Compound & Theory & Unrelaxed separation energy per unit area [J/m²] \\
\hline
monolayer GaSe on VTe2 & ML-r2SCAN+rVV10 & 0.3 \\
ML MoSi$_{2}$N$_{4}$/Bi(01$\bar{1}$2) & ML-r2SCAN+rVV10 & 0.3 \\
ML α-In$_{2}$Se$_{3}$ (tetrahedral In down)/Mg(10$\bar{1}$0) & ML-r2SCAN+rVV10 & 1.1 \\
ML phosphorene/VSe$_{2}$ & ML-r2SCAN+rVV10 & 0.3 \\